# Machine-learning estimates for materials that may not exist (not first-principles results)

[ML-r²SCAN+rVV10] ThNd2Si4 (Immm), (100) face: work function = 3.40 eV
[ML-r2SCAN] Ca3Ag2Ga (P4/mmm), (112) surface: work function = 2.91 eV
[ML-r2SCAN] InTaSi (Cmcm), (131) face: work function = 4.31 eV
[ML-r2SCAN] HgHf3N (Cmcm), (130) face: work function = 3.95 eV